ML estimates for possibly hypothetical materials (not calculations)

[ML-r2SCAN+rVV10] Sb₄₉Sn₁₇B₃₄ glass (remark: a learned potential made the glass): per-atom formation energy = 0.13 eV/atom
[ML-r2SCAN] (Rb,In)Ox-inserted amorphous SiO₂/HfO₂ (inserted cations: 75% Rb, 25% In) (remark: a learned potential made the glass; this method failed a lab check; the HfO2 is largely crystalline): change in threshold voltage = -1.706 V
[ML-r2SCAN] La5Se7 (R3m): shear modulus = 23.4 GPa
[ML-r2SCAN] non-crystalline Ni₆₅Co₁₆Zr₁₆B₃ (remark: a learned potential made the glass): per-atom formation energy = -0.14 eV/atom